# Surrogate-model predictions for real and hypothetical materials

With ML-r²SCAN, we obtain for Ra2MnO4 [Pnma] a shear modulus of 30 GPa.